- Mg₃ZnC₄N₈ (P4₁22, No. 91): ML-r2SCAN shear modulus 37 GPa
- MgTi(PO₄)₂ (C2/m, No. 12): ML-r2SCAN shear modulus 68 GPa
- CaTm5MgS8 (Immm): ML-r2SCAN shear modulus 53 GPa
- PdNi₆Ga (P4/mmm, No. 123): ML-r2SCAN shear modulus 82 GPa
- SrAg₆P₂ (P4/mmm, No. 123): ML-r2SCAN shear modulus 27 GPa
- Mg₂NiGa (P6₃/mmc, No. 194): ML-r2SCAN shear modulus 49 GPa
- Zr₂RuGa (P4/mmm, No. 123): ML-r2SCAN shear modulus 48 GPa
- BaSc2In2O (P4/mmm): ML-r2SCAN shear modulus 36 GPa